Estimated by a model fitted to DFT

Pmmn Ag3Sn(001) grown on Fm-3m Rh(111)
functional: ML-predicted r2SCAN+rVV10
work of separation per unit area: 3.1 J/m²

Ta(110) on Li2O(110) (antifluorite structure)
functional: ML-predicted r2SCAN+rVV10
remark: this method failed a lab check: a work of adhesion's change between two substrates
interface separation energy: 2.1 J/m²